Approximate values: calculated results with some random noise added.

System: crystalline Nb3Au/a-HfO2, with 4.5 O/nm² at the interface (remark: a learned potential made the glass); functional: approximate DFT (r2SCAN); unrelaxed work of adhesion: about 2.9 J m-2.
Going by approximate DFT (r2SCAN), the unrelaxed work of adhesion for crystalline Sc/a-Al2O3, with 7 O/nm² at the interface (remark: a learned potential made the glass) should be 2.6 J m-2.
Our approximate DFT (r2SCAN) estimate of the unrelaxed work of adhesion for Sr/a-Al2O3 (remark: a learned potential made the glass) is 2.8 J m-2.
Density functional theory with approximate DFT (r2SCAN) puts the unrelaxed work of adhesion for IrPt/a-Al2O3 (remark: a learned potential made the glass) at about 1.97 J m-2.
The approximate DFT (r2SCAN) prediction for the unrelaxed work of adhesion of Ta3Rh/a-HfO2 (remark: a learned potential made the glass) is about 3.8 J m-2.
For Ir3Sc/a-HfSiO4 (remark: a learned potential made the glass), we find the approximate DFT (r2SCAN) unrelaxed work of adhesion to be 2.29 J m-2.
Density functional theory with approximate r2SCAN+rVV10 puts the rigid work of separation for the Mg (0001)/single-layer Sb2Te3 junction at about 1.1 J m-2.
Approximate DFT (r2SCAN) puts the unrelaxed work of adhesion for Tl3W on amorphous HfSiO4 (remark: a learned potential made the glass) at about 0.08 J m-2.
Method: approximate DFT (r2SCAN); property: unrelaxed work of adhesion; structure: Zr3Co/a-HfO2 (remark: a learned potential made the glass); value: about 4.23 J m-2.
Note on the NiSi2 (110)/single-layer MoSSe (S side down) junction: rigid work of separation with approximate r2SCAN+rVV10 is 0.46 J m-2.
Here the rigid work of separation for the Cd (10-10)/single-layer Bi2Se3 junction is given by approximate r2SCAN+rVV10 as 0.83 J m-2.
The unrelaxed work of adhesion for crystalline NbScN2/a-Al2O3, with 2 O/nm² at the interface (remark: a learned potential made the glass), according to approximate DFT (r2SCAN), is about 3.56 J m-2.
